Task: estimate the ML-DFT (r2SCAN) result for Co1 Ge2 Sr1 (Cmcm).
Answer: shear modulus 40.5 GPa

Task: estimate the ML-DFT (r2SCAN) result for Al2 Cu2 Y1 (I4/mmm).
Answer: bulk modulus K 102 GPa

Q: What does ML-DFT (r2SCAN) give for a Ba3 Nb2 O9 Sr1(01-12) slab (P-3m1) (from the bulk band edges)?
A: The valence band maximum below the vacuum level is 5.32 eV.

Task: estimate the ML model of a dielectric-dependent hybrid+SOC result for the interface of β-(Al0.75Ga0.25)2O3 with β-AlGaO3 (substrate: β-Ga2O3(010)) (remark: this method failed a lab check).
Answer: VBO (β-Al1.5Ga0.5O3 − β-AlGaO3) -0.12 eV

Task: estimate the ML-r2SCAN+rVV10 with HSE06 band edges result for the cubic Pd3Sn(100)/monoclinic Cu2SiS3(010) contact (remark: this method failed a lab check).
Answer: E_c − E_F at the interface 1.53 eV

Q: What does ML-DFT (r2SCAN) give for the (01-12) surface of K4OsO6 (R-3c)?
A: The valence band maximum below the vacuum level is 3.46 eV.

Q: What does ML-DFT (r2SCAN) give for a Ge1 Hf1 Ir2(110) slab (Fm-3m)?
A: The work function φ is 4.26 eV.

Q: What does ML-r2SCAN+rVV10 with HSE06 band edges give for 1L-Sb2Te3 supported on Ni(111) (remark: this method failed a lab check)?
A: The E_c − E_F at the interface is -0.26 eV.